ML estimates for materials that may not exist (not calculations).

- amorphous Pb0.96Ti0.04O1.04: ML-r²SCAN+rVV10 (remark: a learned potential made the glass) formation energy -1.32 eV/atom
- KTa0.5Nb0.5O3/Ba0.5Pb0.5SnO3 on KTa0.75Sb0.25O3(001): an ML model of a dielectric-dependent hybrid + spin-orbit coupling (remark: this method failed a lab check) hole barrier from the first layer into the second -0.17 eV
- amorphous Fe42Ga27Ta31: ML-r²SCAN (remark: a learned potential made the glass; the modulus is about 15% above a fully relaxed glass's) Young's modulus 136 GPa
- monoclinic Mg3Se2S (#9), S-site N (N_S): ML-DD-RSH-CAM (remark: further charges may be stable) transition level above valence band (0/-1) 1.53 eV
- Ca2CoSO6 (P21/c): ML-r²SCAN+U mean linear thermal expansion at 300 K 10.9 ppm/K
- Ta in Ni at 400 K: ML-r²SCAN free energy of segregation to grain boundaries -0.52 eV
- β-AlGaO3/β-Al0.75In0.5Ga0.75O3 on β-Ga2O3(010): an ML model of a dielectric-dependent hybrid + spin-orbit coupling (remark: this method failed a lab check) hole barrier from the first layer into the second -0.05 eV
- Mg3In4Ga4Pt21 (Pm-3m): ML-r²SCAN bulk modulus 199 GPa
- Pt2Ga3 (P-3m1), neutral Ga vacancy, Ga-rich: ML-r²SCAN defect formation energy 0.87 eV
- orthorhombic TaAl2Ga4SbO16 (#65): ML-r²SCAN+U (remark: without LO-TO splitting) top optical phonon 862 cm⁻¹
- rhombohedral lithium rhodium fluoride LiRhF6 (#148): ML-HSE predicted band gap 1.93 eV
- orthorhombic Mo-Al-Rh compound MoAlRh (#63), (010) surface plane: an ML model of the study of adsorption in HSE06+D4 (starting from r²SCAN's structures) adsorption energy of CO by HSE06+D4 -1.90 eV
- orthorhombic Sc-Zr-Pd-Al compound ScZrPd2Al4 (#38): ML-r²SCAN plasma frequency 3.27 eV
- β-Al0.25In0.5Ga1.25O3–β-Ga1.25Al0.75O3 heterointerface on β-Al1.25Ga0.75O3(010): an ML model of a dielectric-dependent hybrid + spin-orbit coupling (remark: this method failed a lab check) electron barrier from the first layer into the second 1.26 eV
- 1L arsenene in contact with TiC (100): ML-r²SCAN+rVV10 unrelaxed work of separation 0.63 J/m²
- 4H-SiC (000-1) covered by RuO2: ML-r²SCAN with HSE06 band edges (remark: this method failed a lab check) electron barrier 1.96 eV
- amorphous Al0.64La0.36O1.5: ML-r²SCAN+rVV10 (remark: a learned potential made the glass) Young's modulus 102 GPa
- Li2CdGeS4 (Pmn21), Al on Ge's site: ML-HSE (remark: further charges may be stable) transition level above valence band (0/-1) 0.76 eV
- monoclinic Ba6AsSe2I3 (#12): ML-HSE predicted band gap 0.00 eV
- orthorhombic P (#64), aluminum dissolved at low concentration: ML-r²SCAN+rVV10 heat of solution from its element 0.40 eV
- hexagonal yttrium titanium molybdenum nitride Y2Ti6MoN3 (#194): ML-r²SCAN resistivity at 300 K 74 μΩ cm
- tetragonal zirconium gold arsenide Zr4AuAs (#97): ML-r²SCAN resistivity at 300 K 59 μΩ cm
- ZnIn8Fe3Au8 (P2221), (210) surface: ML-r²SCAN surface energy 0.81 J/m²
- V2CoN (Cmcm), neutral N vacancy, N-rich: ML-r²SCAN defect formation energy 3.01 eV